Surrogate-model predictions for possibly hypothetical materials

Compound  Theory  Remark  Result
AlAs0.0625Sb0.9375/ZnS0.625Te0.375 on InP(001)  ML-HSE06 with spin–orbit coupling  this method failed a lab check  conduction band offset ΔE_c (positive if lower in AlAs0.0625Sb0.9375) -0.28 eV
GaAs/In0.25Ga0.75P on Al0.0625Ga0.9375As(001)  ML-HSE06 with spin–orbit coupling  this method failed a lab check  conduction band offset ΔE_c (positive if lower in GaAs) 0.25 eV
Ge0.125Si0.875/Ge0.53125Si0.46875, (001) orientation, at the in-plane lattice constant of GaP  ML-HSE06 with spin–orbit coupling  this method failed a lab check  conduction band offset ΔE_c (positive if lower in Si0.875Ge0.125) 0.20 eV
In0.4375Al0.375Ga0.1875As0.9375P0.0625/Cd0.875Mg0.125S0.4375Se0.5625, (001) orientation, at the in-plane lattice constant of InSb  ML-HSE06 with spin–orbit coupling  this method failed a lab check  conduction band offset ΔE_c (positive if lower in In0.4375Al0.375Ga0.1875As0.9375P0.0625) 0.17 eV
InSb0.125As0.875/Al0.5In0.5Sb, (110) orientation, at the in-plane lattice constant of InAs  ML-HSE06 with spin–orbit coupling  this method failed a lab check  conduction band offset ΔE_c (positive if lower in InAs0.875Sb0.125) 1.16 eV
Ga0.875In0.125P/GaP, (001) orientation, at the in-plane lattice constant of GaAs0.3125P0.6875  ML-HSE06 with spin–orbit coupling  this method failed a lab check  conduction band offset ΔE_c (positive if lower in In0.125Ga0.875P) -0.10 eV
In0.1875Al0.0625Ga0.75N/In0.25Al0.625Ga0.125N, (0001) orientation, at the in-plane lattice constant of GaN  ML-HSE06 with spin–orbit coupling  this method failed a lab check  conduction band offset ΔE_c (positive if lower in In0.1875Al0.0625Ga0.75N) 0.45 eV
GaN/Al0.8125In0.1875N, (0001) orientation, at the in-plane lattice constant of In0.375Ga0.625N  ML-HSE06 with spin–orbit coupling  this method failed a lab check  conduction band offset ΔE_c (positive if lower in GaN) 0.46 eV
Ge0.5Si0.5/Al0.3125Ga0.6875As0.8125P0.1875, (110) orientation, at the in-plane lattice constant of Ge  ML-HSE06 with spin–orbit coupling  this method failed a lab check  conduction band offset ΔE_c (positive if lower in Si0.5Ge0.5) 0.39 eV
InP/Al0.3125Ga0.6875As0.75P0.25 on GaAs(001)  ML-HSE06 with spin–orbit coupling  this method failed a lab check  conduction band offset ΔE_c (positive if lower in InP) 0.49 eV
MgS0.4375Se0.5625/Hg0.1875Zn0.8125S0.0625Te0.9375 on InP(001)  ML-HSE06 with spin–orbit coupling  this method failed a lab check  conduction band offset ΔE_c (positive if lower in MgS0.4375Se0.5625) -0.24 eV
Ge/In0.25Al0.75As0.75P0.25, (001) orientation, at the in-plane lattice constant of GaAs  ML-HSE06 with spin–orbit coupling  this method failed a lab check  conduction band offset ΔE_c (positive if lower in Ge) 0.08 eV
In0.625Al0.375As0.875P0.125/Al0.0625In0.9375As, (001) orientation, at the in-plane lattice constant of InP  ML-HSE06 with spin–orbit coupling  this method failed a lab check  conduction band offset ΔE_c (positive if lower in In0.625Al0.375As0.875P0.125) -0.49 eV
GaSb0.8125As0.1875/Ga0.125Al0.875As, (001) orientation, at the in-plane lattice constant of InP  ML-HSE06 with spin–orbit coupling  this method failed a lab check  conduction band offset ΔE_c (positive if lower in GaAs0.1875Sb0.8125) -0.09 eV
In0.1875Ga0.8125As0.6875Sb0.3125/In0.75Ga0.25As0.5P0.5, (001) orientation, at the in-plane lattice constant of In0.625Al0.375As  ML-HSE06 with spin–orbit coupling  this method failed a lab check  conduction band offset ΔE_c (positive if lower in In0.1875Ga0.8125As0.6875Sb0.3125) -0.07 eV
Ga0.625Al0.375As/Si0.34375Ge0.625Sn0.03125, (001) orientation, at the in-plane lattice constant of InP  ML-HSE06 with spin–orbit coupling  this method failed a lab check  conduction band offset ΔE_c (positive if lower in Al0.375Ga0.625As) -0.35 eV
Al0.6875In0.3125Sb/In0.4375Al0.3125Ga0.25As0.0625Sb0.9375, (001) orientation, at the in-plane lattice constant of In0.625Al0.375Sb  ML-HSE06 with spin–orbit coupling  this method failed a lab check  conduction band offset ΔE_c (positive if lower in In0.3125Al0.6875Sb) -0.53 eV
In0.1875Al0.8125As0.0625Sb0.9375/In0.0625Al0.4375Ga0.5As0.375Sb0.625, (001) orientation, at the in-plane lattice constant of InAs  ML-HSE06 with spin–orbit coupling  this method failed a lab check  conduction band offset ΔE_c (positive if lower in In0.1875Al0.8125As0.0625Sb0.9375) -0.38 eV
Cd0.5Hg0.5Se/AlSb0.875As0.125, (001) orientation, at the in-plane lattice constant of GaSb  ML-HSE06 with spin–orbit coupling  this method failed a lab check  conduction band offset ΔE_c (positive if lower in Hg0.5Cd0.5Se) 1.58 eV
Si0.90625Ge0.09375/Al0.3125Ga0.6875As on GaAs(001)  ML-HSE06 with spin–orbit coupling  this method failed a lab check  conduction band offset ΔE_c (positive if lower in Si0.90625Ge0.09375) 0.76 eV
CdTe0.5Se0.5/Ga0.5In0.5Sb, (001) orientation, at the in-plane lattice constant of InAs0.375Sb0.625  ML-HSE06 with spin–orbit coupling  this method failed a lab check  conduction band offset ΔE_c (positive if lower in CdSe0.5Te0.5) -0.01 eV
Cd0.3125Zn0.6875Se/In0.625Al0.125Ga0.25P, (001) orientation, at the in-plane lattice constant of GaAs  ML-HSE06 with spin–orbit coupling  this method failed a lab check  conduction band offset ΔE_c (positive if lower in Zn0.6875Cd0.3125Se) 0.30 eV
ZnTe/Cd0.25Mg0.75Se0.625Te0.375 on Zn0.125Cd0.875Se(001)  ML-HSE06 with spin–orbit coupling  this method failed a lab check  conduction band offset ΔE_c (positive if lower in ZnTe) -0.52 eV
AlSb0.75P0.25/Ga0.5In0.5As, (001) orientation, at the in-plane lattice constant of InP  ML-HSE06 with spin–orbit coupling  this method failed a lab check  conduction band offset ΔE_c (positive if lower in AlP0.25Sb0.75) -0.80 eV